Estimates for ideal, clean interfaces

Task: estimate the estimated r²SCAN+rVV10 result for CaO(100) [Fm-3m] covered by Ba3As14(010) [P21/c].
Answer: work of separation 0.29 J/m²

Q: What does estimated r²SCAN+rVV10 give for Fm-3m TaN(100) on P42/mnm TiO2(110) (remark: this method failed a lab check: work of separation)?
A: The work of separation is 1.92 J/m².

Task: estimate the estimated r²SCAN+rVV10 result for NaN3(01-12) [R-3m] covered by PtGe2(110) [Pnnm] (remark: this method failed a lab check: work of separation).
Answer: work of separation 0.32 J/m²

Task: estimate the estimated r²SCAN+rVV10 result for InF3(11-20) [R-3c] covered by HfN(100) [Fm-3m] (remark: this method failed a lab check: work of separation).
Answer: work of separation 2.91 J/m²

Q: What does estimated r²SCAN+rVV10 give for Li(110) deposited on YAlO3(001) (orthorhombic perovskite type) (remark: this method failed a lab check: a work of adhesion's change between two substrates)?
A: The work of separation is 1.35 J/m².

Task: estimate the estimated r²SCAN+rVV10 result for Fm-3m VH2(110) on P3121 GeO2(10-10) (remark: this method failed a lab check: work of separation).
Answer: work of separation 2.7 J/m²

Q: What does estimated r²SCAN+rVV10 give for NbAs2(20-1) [C2/m] covered by WC(10-10) [P-6m2]?
A: The work of separation is 2.45 J/m².

Task: estimate the estimated r²SCAN+rVV10 result for Sr(10-11) [P63/mmc] covered by ScPt(111) [Pm-3m].
Answer: work of separation 2.24 J/m²

Q: What does estimated r²SCAN+rVV10 give for KErS2(0001) [R-3m] covered by Rh2P(111) [Fm-3m] (remark: this method failed a lab check: work of separation)?
A: The work of separation is 0.51 J/m².

Task: estimate the estimated r²SCAN+rVV10 result for CuAu(101) deposited on S-terminated Ti2SC(0001) (211 MAX type) (remark: this method has passed no lab check, and failed one on pairs that react).
Answer: work of separation 1.46 J/m²

Q: What does estimated r²SCAN+rVV10 give for Li(110) [Im-3m] covered by Cd(10-10) [P63/mmc]?
A: The work of separation is 1.47 J/m².

Task: estimate the estimated r²SCAN+rVV10 result for TiO2(110) [P42/mnm] covered by Au(100) [Fm-3m] (remark: this method failed a lab check: work of separation).
Answer: work of separation 0.61 J/m²

Q: What does estimated r²SCAN+rVV10 give for Ag2ZnSnS4(001) [I-42m] covered by ZnAl2Te4(100) [I-4]?
A: The work of separation is 0.32 J/m².

Task: estimate the estimated r²SCAN+rVV10 result for RuAl2(001) [Fddd] covered by InSb(111)A [F-43m].
Answer: work of separation 1.65 J/m²

Q: What does estimated r²SCAN+rVV10 give for SrSi6N8(110) [Imm2] covered by BaAg2(011) [Imma] (remark: this method failed a lab check: work of separation)?
A: The work of separation is 1.8 J/m².

Q: What does estimated r²SCAN+rVV10 give for YRh2(111) [Fd-3m] covered by LaH2(111) [Fm-3m]?
A: The work of separation is 2.18 J/m².

Task: estimate the estimated r²SCAN+rVV10 result for KLaTe2(0001) [R-3m] covered by CuAl(10-1) [C2/m] (remark: this method failed a lab check: work of separation).
Answer: work of separation 0.41 J/m²

Task: estimate the estimated r²SCAN+rVV10 result for Ir(111) [Fm-3m] covered by CuS2(100) [Pa-3].
Answer: work of separation 2.09 J/m²

Task: estimate the estimated r²SCAN+rVV10 result for RbLuO2(0001) [R-3m] covered by Ti2GaN(0001) [P63/mmc] (remark: this method failed a lab check: work of separation).
Answer: work of separation 0.48 J/m²

Task: estimate the estimated r²SCAN+rVV10 result for CdTe(110) [F-43m] covered by LiZnP(110) [F-43m].
Answer: work of separation 0.35 J/m²

Q: What does estimated r²SCAN+rVV10 give for PbTiO3(210) [P4mm] covered by SrS(100) [Fm-3m]?
A: The work of separation is 1.14 J/m².

Task: estimate the estimated r²SCAN+rVV10 result for NiO(100) [Fm-3m] covered by Lu(10-10) [P63/mmc] (remark: this method failed a lab check: work of separation).
Answer: work of separation 1.37 J/m²

Q: What does estimated r²SCAN+rVV10 give for Fm-3m Pt(100) on Pm-3m LaSn3(100)?
A: The work of separation is 3.8 J/m².

Task: estimate the estimated r²SCAN+rVV10 result for PtCoO2(11-20) [R-3m] covered by NbAs(001) [I41md].
Answer: work of separation 4.6 J/m²